Estimates, from a fitted model

# ML-estimated atomic volume [Å³ per atom]
Pr₂PO₂ is 18.97
AlAsO₇S is 12.19
Ca₂Rb₂B₁₀H₂O₁₉ is 11.72
PbFe0.3Nb0.7O3 is 13.46
LiBeH₅CCs₀.₀₂N₀.₉₈F₄ is 9.08
ErNiHg is 19.32
Na₂PS₂I₃O₄ is 25.0
Sr₃SmInSe₆ is 27.7
DyMgCo is 20.9
SrV₂Bi₂Ru₃O₁₅ is 13.36
LiZn(CO₃)(OH) is 10.46
NaK₃(TiO₃)₂ is 15.44
Mg₅Ge₃ is 21.4
MnB₂N₂ (#127) is 8.71
CsLaO₂ is 21.2
MgMn₃Se₄O₁₂ is 13.81
AlMo is 15.11
NbCoGe is 14.12
FePdAs (#189) is 14.40
RbH₂(BrO₃)₃ is 14.86
BaLi₂TiO₄ is 13.10
Rb₄GeS₄ is 31.7
Mg₆O₃N₅ is 10.47
Pb₀.₄Be₀.₀₃Ca₀.₂₇Sr₀.₃MoO₄ is 14.21